Machine-learning estimates, not calculations

film of Ac(111) on Cu₃Au(111) / ML-estimated r2SCAN+rVV10 / work of interfacial separation: 2.58 J/m2
Pa-3 ZnSe2(110) on R-3m B6As(10-11) / ML-estimated r2SCAN+rVV10 / work of interfacial separation: 2.17 J/m2
R-3m RbLaO2(10-14) on C2/c Bi2Se3O10(100) / ML-estimated r2SCAN+rVV10 / work of interfacial separation: 1.06 J/m2
Cu(001) on TaN-ended Ta2N(10−11) (ε-Fe2N structure) / ML-estimated r2SCAN+rVV10 (remark: this method has passed no lab check, and failed one on pairs that react) / work of separation (WoS): 2.67 J/m2
film of tetragonal MoO₂(101) on Pd(111) / ML-estimated r2SCAN+rVV10 / work of interfacial separation: 2.46 J/m2
film of VRh₃(110) on La₂Zr₂O₇(110) / ML-estimated r2SCAN+rVV10 (remark: this method failed a lab check: work of separation) / work of interfacial separation: 1.66 J/m2
film of Ti(10-10) on Ca(110) / ML-estimated r2SCAN+rVV10 / work of interfacial separation: 1.9 J/m2
film of Zr₃AlN(010) on RuSb₂(110) / ML-estimated r2SCAN+rVV10 (remark: this method failed a lab check: work of separation) / work of interfacial separation: 3.75 J/m2